{"compound": "La2Ag3HgRh", "space_group": "P2/m", "method": "ML-DFT (r2SCAN)", "spectral reflectance R(λ) at 550 nm [%]": 53.2}